trigonal MgRuSbO6 (space group No. 163) by ML-r²SCAN+U (remark: without LO-TO splitting) → highest-frequency Γ mode without LO–TO splitting 716 1/cm
monoclinic SrLuGaTiO6 (space group No. 14) by ML-r²SCAN+U, with HSE06's ε∞ → static k value 28.5